# A fitted model's guesses for known or invented materials (not simulated directly)

- film of RhSi on Ge(110): ML-r2SCAN meta-GGA interfacial energy σ 1.1 J m⁻²
- film of ScPd₂Ga on AlGaN₂(0001): ML-r2SCAN meta-GGA interfacial energy σ 0.7 J m⁻²
- film of LaSi on GaN(101̄0): ML-r2SCAN meta-GGA interfacial energy σ 0.5 J m⁻²
- Cu on InAs(110): ML-r2SCAN meta-GGA interfacial energy σ 1.0 J m⁻²
- film of TiCu₂Al on 3C-SiC(001): ML-r2SCAN meta-GGA interfacial energy σ 1.9 J m⁻²
- film of TiS on Si(110), with interfacial Mo: ML-r2SCAN meta-GGA interfacial energy σ 1.0 J m⁻²
- film of ReSi on 6H-SiC(0001): ML-r2SCAN meta-GGA interfacial energy σ 2.0 J m⁻²
- film of Fe on Cd₂SeTe(110): ML-r2SCAN meta-GGA interfacial energy σ 3.3 J m⁻²
- film of YIr₂ on Ge(111): ML-r2SCAN meta-GGA interfacial energy σ 0.3 J m⁻²
- film of LaPb₃ on AlGaN₂(0001): ML-r2SCAN meta-GGA interfacial energy σ 0.8 J m⁻²
- film of ZrNi₂Si₂ on Cd₂SeTe(110): ML-r2SCAN meta-GGA interfacial energy σ 1.1 J m⁻²
- ReO3 on 6H-SiC(000-1): ML-r2SCAN meta-GGA interfacial energy σ -3.1 J m⁻²